Estimated by a model fitted to DFT

Crystal; Symmetry; System; Method; Remark; Result
HfZrO4; Pc; first-neighbour pair formed by a single Ca atom replacing Hf and substitutional C on the Zr site, an ordered alloy; ML-estimated HSE06; shallow levels aren't counted; energy of the 0/-2 transition below the conduction band bottom 4.02 eV
bulk 2H-WS2; -; one Mg atom in place of a host W atom paired with Nb substituting for W at nearest-neighbour distance; ML-estimated HSE06; shallow levels aren't counted; -1/-2 thermodynamic level below the CBM 0.65 eV
α-Al2O3; -; Sn substituting for Al next to a vacancy on the O site; ML-estimated HSE06; shallow levels aren't counted; transition level below conduction band (+1/0) 2.5 eV
bulk 2H-MoS2; -; Ca on Mo's site next to Si on Mo's site; estimated HSE06; shallow levels aren't counted; depth of the -2/-3 level below the CBM 0.09 eV
anatase TiO2; I41/amd; F_i-Fe_i pair; estimated HSE06; shallow levels aren't counted; E_C − ε(+1/0) 1.21 eV
CuAu-I ordered InGaAs2; P-4m2; one Li atom in an interstitial position and an extra Fe atom between lattice sites on neighbouring sites, an ordered alloy; ML-predicted HSE06; shallow levels aren't counted; CBM-referenced depth of ε(+2/+1) 0.36 eV
rutile SnO2; -; complex of aluminum replacing a tin atom and silicon on the tin site; ML-estimated HSE06; shallow levels aren't counted; transition level below conduction band (0/-1) 1.64 eV
wurtzite BeO; -; Li_Be-V_Be complex; surrogate HSE06; shallow levels aren't counted; +1/0 transition level relative to the CBM (downward) 8.87 eV
zinc-blende GaSb; F-43m; Y on the Ga sublattice and a single N interstitial on neighbouring sites; surrogate HSE06; shallow levels aren't counted; +1/-1 level below the conduction band minimum 0.58 eV
monoclinic ZrO2; -; Nb on Zr's site next to W on Zr's site; ML-predicted HSE06; shallow levels aren't counted; transition level below conduction band (+2/+1) 1.86 eV
monoclinic HfO2; P21/c; As on O's site next to Be on Hf's site; estimated HSE06; shallow levels aren't counted; transition level below conduction band (+1/-1) 2.64 eV
monoclinic Ga2O3; -; N on O's site next to interstitial Ni; ML-predicted HSE06; shallow levels aren't counted; ε(0/-1) measured down from the conduction band edge 0.38 eV